Fm-3m Ag(110) on P-3m1 CaI2(0001)
functional: ML-r2SCAN+rVV10
remark: this method failed a lab check
interface separation energy: 0.35 J/m²

CsCa3GaAl2Ge3O14 (Cm)
functional: ML-r2SCAN+rVV10
bulk modulus K: 82 GPa